Predictions of a model fitted to DFT for real and hypothetical materials (not first-principles results):

When the (110) surface of InRu in Pm-3m is calculated with ML-r2SCAN meta-GGA, the electron work function is 4.55 eV.